These calculated values have been blurred a little, so none is exact

ferroelectric orthorhombic hafnium oxide, Ti_Hf-Sr_Hf pair
functional: approximate HSE06 hybrid DFT
remark: the host may rearrange around Sr_Hf–Ti_Hf(+1); the host may rearrange around Sr_Hf(+1)
association energy ((Sr_Hf-Ti_Hf)^+1 from Sr_Hf^+1 + Ti_Hf^0, > 0 is attractive): 0.48 eV